monoclinic Cd1 Mg5 O6 in C2/m, No. 12, Cd_{O} / ML-HSE06 (remark: further charges may be stable) / transition level above valence band (0/-1) 4.06 eV
Al2GeO4F2 in Pnma, Mg on Al's site / ML-HSE06 (remark: further charges may be stable) / transition level above valence band (0/-1) 0.93 eV
monoclinic Hg2 Mg2 S1 Se3 in C2, No. 5, v_{Hg} / ML-HSE06 (remark: further charges may be stable) / transition level above valence band (0/-1) 0.83 eV
tetragonal Cd1 Te2 Zn1 in P-4m2, No. 115, Ga_{Te} / ML-HSE06 (remark: further charges may be stable) / transition level above valence band (0/-1) 0.95 eV
rhombohedral Cu1 Ge1 P1 S1 in R3m, No. 160, Ga_{Ge} / ML-r²SCAN with HSE06 band edges (remark: further charges may be stable) / transition level above valence band (0/-1) 0.04 eV
orthorhombic B3 F1 Mg5 O9 in Pnma, No. 62, v_{O} / ML-DD-RSH-CAM (remark: further charges may be stable) / transition level above valence band (0/-1) 8.72 eV
tetragonal Al1 Ga1 Sb2 in I-42d, No. 122, C_{Sb} / ML-HSE06 (remark: further charges may be stable) / transition level above valence band (0/-1) 0.02 eV
monoclinic O5 Ta2 in C2/c, No. 15, Pd_{Ta} / ML-r²SCAN with HSE06 band edges (remark: further charges may be stable) / transition level above valence band (0/-1) 1.54 eV
tetragonal As2 Mg1 Sn1 in I-42d, No. 122, Sn_{As} / ML-HSE06 (remark: further charges may be stable) / transition level above valence band (0/-1) 0.89 eV
monoclinic Er1 In1 S1 Te2 in C2, No. 5, Te_{S} / ML-r²SCAN with HSE06 band edges (remark: further charges may be stable; 4f levels left out) / transition level above valence band (0/-1) 1.94 eV
monoclinic Ag1 Be2 In1 S4 in Cm, No. 8, v_{Be} / ML-r²SCAN+rVV10 with HSE06 band edges (remark: further charges may be stable) / transition level above valence band (0/-1) 0.39 eV
monoclinic Ge5 Se4 Te1 in Pm, No. 6, B_{Ge} / ML-HSE06 (remark: further charges may be stable) / transition level above valence band (0/-1) 0.06 eV